Machine-learning estimates, not calculations

{"formula": "I41/amd ThCl4(101) on Fm-3m K2Te(110)", "xc": "ML-r2SCAN+rVV10", "interfacial work of separation [J m⁻²]": 0.39}